Estimates, from a fitted model

Columns: ML-estimated Debye temperature [K]; ML-estimated shear modulus [GPa]; ML-estimated incompressibility [GPa]
lithium magnesium oxide LiMgO, 662, 47, 75
LaNiTeP, 254, 36, 77
PrYHfCo4Si2, 339, 59, 110
Ba3SrTb2Ga6O16, 383, 47, 100
Br1.92F0.08, 118, 4.7, 9
Hf-Zn compound HfZn, 276, 52, 110
Dy3InSe6 (Cmc21), 220, 27, 60
cesium silver telluride CsAg3Te2, 130, 10, 28
Nb-Mo compound Nb0.97Mo0.03 (Im-3m), 273, 36, 180
B2NNi2Y, 508, 90, 200
GeTi, 473, 77, 130
DyAsCu4, 295, 46, 110
Zr-Ni compound Zr0.3Ni2.7 (Fd-3m), 416, 79, 190
Ba-La-Ir-Bi compound Ba0.98La0.02Ir2Bi2, 138, 24, 74
Ce-Ni-Pb compound CeNi2Pb2, 190, 29, 80
TaSe1.9Te0.1, 194, 27, 48
platinum silver silicide PtAg2Si2, 268, 44, 130
Sn0.9Ge0.1O2, 556, 100, 210
YRe2GeC, 303, 77, 180
P0.96As0.04 (Cmce), 300, 21, 26
MgSnSb2, 218, 17, 44
cobalt manganese carbide Co2.9Mn0.1C, 425, 72, 230
Tm-Be compound TmBe13, 893, 120, 120
Hf-In-Mo compound Hf2In3Mo3, 289, 72, 140
Hf0.51Ta0.49, 152, 36, 130
SbGe2, 262, 32, 52
gadolinium bismuth sulfide Gd3Bi5S12 (P2_1/m), 222, 27, 52
Na2ZnPO4F, 446, 34, 68
LaGe2Rh, 280, 40, 110
PtSb1.9Sn0.1, 271, 58, 140
RbCoP, 221, 17, 28
Ca2CuTeO6 (I4/m), 451, 57, 130